{"formula": "C₃₀H₃₀Dy₂N₂O₁₆", "sg": "P1̄, no. 2", "xc": "ML-r2SCAN+rVV10", "remark": "4f levels left out", "rate of change of the band gap with pressure [meV/GPa]": -79}
{"formula": "Mg₂OS", "sg": "I4̄2d, no. 122", "xc": "ML-r²SCAN", "rate of change of the band gap with pressure [meV/GPa]": 56}
{"formula": "ordered Mg₀.₅Hg₀.₅Te", "sg": "P3m1, no. 156", "xc": "ML-r2SCAN+rVV10", "rate of change of the band gap with pressure [meV/GPa]": 65}
{"formula": "C₄H₂CoN₂O₅Se", "sg": "P2₁, no. 4", "xc": "ML-r2SCAN+rVV10", "rate of change of the band gap with pressure [meV/GPa]": -24}
{"formula": "Sr₃Ge₂Al₆O₁₆", "sg": "P1̄, no. 2", "xc": "ML-r²SCAN", "rate of change of the band gap with pressure [meV/GPa]": 46}
{"formula": "AgV(SO₄)₂", "sg": "C2/m, no. 12", "xc": "ML-r2SCAN+U", "rate of change of the band gap with pressure [meV/GPa]": -7}
{"formula": "C3H10S9LiO5", "sg": "Pc", "xc": "ML-r2SCAN+rVV10", "rate of change of the band gap with pressure [meV/GPa]": -63}
{"formula": "BaRa₂Y₄Pd₃O₁₃", "sg": "P4/mbm, no. 127", "xc": "ML-r²SCAN", "rate of change of the band gap with pressure [meV/GPa]": 19}
{"formula": "CuMn₂GeSe₄", "sg": "P6₃/m, no. 176", "xc": "ML-r2SCAN+rVV10", "rate of change of the band gap with pressure [meV/GPa]": -46}
{"formula": "ordered Sc₀.₅In₁.₅WN₄", "sg": "Pc, no. 7", "xc": "ML-r²SCAN", "rate of change of the band gap with pressure [meV/GPa]": 17}
{"formula": "KGeSe₃", "sg": "P1̄, no. 2", "xc": "ML-r2SCAN+rVV10", "rate of change of the band gap with pressure [meV/GPa]": -102}
{"formula": "TlGa₄As₃O₁₄", "sg": "Pbam, no. 55", "xc": "ML-r²SCAN", "rate of change of the band gap with pressure [meV/GPa]": 31}
{"formula": "CsSrLiTa₃Cl₁₁", "sg": "P4/nmm, no. 129", "xc": "ML-r²SCAN", "rate of change of the band gap with pressure [meV/GPa]": -33}
{"formula": "Sr₆Li₂Sn₂Hg₂Se₁₁", "sg": "P2₁/c, no. 14", "xc": "ML-r2SCAN+rVV10", "rate of change of the band gap with pressure [meV/GPa]": -49}
{"formula": "SrMgS2", "sg": "R-3m", "xc": "ML-r2SCAN+rVV10", "rate of change of the band gap with pressure [meV/GPa]": -34}
{"formula": "ordered SrMg₀.₅Hg₀.₅S₂", "sg": "Cc, no. 9", "xc": "ML-r²SCAN", "rate of change of the band gap with pressure [meV/GPa]": 19}
{"formula": "YVO4", "sg": "P2/c", "xc": "ML-r²SCAN", "rate of change of the band gap with pressure [meV/GPa]": 2}
{"formula": "Ba₄BiIr₂O₁₀", "sg": "Cmc2₁, no. 36", "xc": "ML-r²SCAN", "rate of change of the band gap with pressure [meV/GPa]": -2}
{"formula": "C₁₂H₁₆CaN₁₂O₁₆Cs₂", "sg": "C2/m, no. 12", "xc": "ML-r2SCAN+rVV10", "rate of change of the band gap with pressure [meV/GPa]": -34}
{"formula": "NbC₂H₆TeCl₅", "sg": "Cmc2₁, no. 36", "xc": "ML-r2SCAN+rVV10", "rate of change of the band gap with pressure [meV/GPa]": -79}
{"formula": "CuBP4N4", "sg": "P-43m", "xc": "ML-r²SCAN", "rate of change of the band gap with pressure [meV/GPa]": 8}
{"formula": "RuCrO₃", "sg": "C2/c, no. 15", "xc": "ML-r2SCAN+U", "rate of change of the band gap with pressure [meV/GPa]": -1}
{"formula": "Sr2HgCdTe4", "sg": "I-42m", "xc": "ML-r²SCAN", "rate of change of the band gap with pressure [meV/GPa]": 10}
{"formula": "lanthanum dioxymonocyanamide (La₂O₂(CN₂))", "sg": "P3̄m1, no. 164", "xc": "ML-r²SCAN", "rate of change of the band gap with pressure [meV/GPa]": 24}
{"formula": "ordered W₀.₆Mo₀.₄O₃", "sg": "Pnma, no. 62", "xc": "ML-r2SCAN+U", "rate of change of the band gap with pressure [meV/GPa]": 10}
{"formula": "TlPt₂Se₃", "sg": "R3̄m, no. 166", "xc": "ML-r2SCAN+rVV10", "rate of change of the band gap with pressure [meV/GPa]": -179}
{"formula": "rubidium hexafluororuthenate(V) (RbRuF₆)", "sg": "R3̄, no. 148", "xc": "ML-r²SCAN", "rate of change of the band gap with pressure [meV/GPa]": -16}
{"formula": "C15H8F2O", "sg": "Pmn21", "xc": "ML-r2SCAN+rVV10", "rate of change of the band gap with pressure [meV/GPa]": -112}
{"formula": "Li₈Sc₆GeO₁₄", "sg": "P4̄2m, no. 111", "xc": "ML-r²SCAN", "rate of change of the band gap with pressure [meV/GPa]": -33}
{"formula": "SrDyAgTe₃", "sg": "Cmcm, no. 63", "xc": "ML-r2SCAN+rVV10", "remark": "4f levels left out", "rate of change of the band gap with pressure [meV/GPa]": -57}